Approximate values from a learned model for materials that may not exist:

zinc scandium yttrium oxide (ZnScYO4) (R3m) was studied in ML-r2SCAN+rVV10 (remark: without LO-TO splitting), where its highest zone-center phonon equals 652 cm⁻¹.